CaTiMoO6 (P312), (0001) surface, from the bulk band edges | ML-DFT (r2SCAN) | VBM depth below vacuum 5.86 eV
Ba₂CaTeO₆ (R-3, No. 148), Ca vacancy, under the most favorable growth conditions for the defect | ML-r²SCAN with HSE06 band edges (remark: further charges may be stable) | E_form (EF at midgap) -0.12 eV
ordered Mg₀.₁₂₅Cd₀.₈₇₅S (F-43m, No. 216), Cd on the S site | ML-DD-RSH-CAM (remark: further charges may be stable) | trap level Et − Ev (+/0) 2.52 eV
P-4m2 AlGaAs₂(100) [zincblende (110)]/Pnma gadolinium scandate (100) heterostructure | ML-r²SCAN+rVV10 with HSE06 band edges (remark: 4f levels left out) | valence band offset (AlGaAs₂ relative to GdScO₃) 3.17 eV